ML estimates for real and hypothetical materials

| Crystal | Method | Remark | Electron barrier height [eV] |
|---|---|---|---|
| GaN with an amorphous La0.6Sc0.4O1.5 overlayer | ML-r²SCAN with hybrid band edges | a learned potential made the glass; this method failed a lab check | 1.7 |
| ML MoS2 with an amorphous Mg0.8Nb0.2O1.11N0.12 overlayer | ML-r²SCAN with hybrid band edges | a learned potential made the glass; this method failed a lab check | 2.6 |
| amorphous La0.6P0.4O1.9 on InGaAs2 | ML-r²SCAN with hybrid band edges | a learned potential made the glass; this method failed a lab check | 3.8 |
| ML MoS2 with an amorphous Si0.7Zn0.3O1.7 overlayer | ML-r²SCAN with hybrid band edges | a learned potential made the glass; this method failed a lab check | 2.1 |
| GaN with an amorphous Y0.6Nb0.4O1.9 overlayer | ML-r²SCAN with hybrid band edges | a learned potential made the glass; this method failed a lab check | 1.1 |
| amorphous Zn0.7La0.3O0.84P0.21 on 4H-SiC | ML-r²SCAN with hybrid band edges | a learned potential made the glass; this method failed a lab check | -0.7 |
| InAs with an amorphous Al0.6Ta0.4O1.9 overlayer | ML-r²SCAN with hybrid band edges | a learned potential made the glass; this method failed a lab check | 3.2 |
| ML WSe2 with an amorphous Sc0.7Y0.3O1.5 overlayer | ML-r²SCAN with hybrid band edges | a learned potential made the glass; this method failed a lab check | 2.4 |
| ML WS2 with an amorphous Hf0.7Tb0.3O1.85 overlayer | ML-r²SCAN with hybrid band edges | a learned potential made the glass; this method failed a lab check; 4f levels left out | 2.4 |
| GaN with an amorphous Hf0.9Al0.1O1.19N0.51 overlayer | ML-r²SCAN with hybrid band edges | a learned potential made the glass; this method failed a lab check | 1.2 |
| GaP with an amorphous Ta0.8Nd0.2O2.3 overlayer | ML-r²SCAN with hybrid band edges | a learned potential made the glass; this method failed a lab check; 4f levels left out | 0.9 |
| amorphous B0.5Sn0.5O1.5N0.17 on GaN | ML-r²SCAN with hybrid band edges | a learned potential made the glass; this method failed a lab check | 0.6 |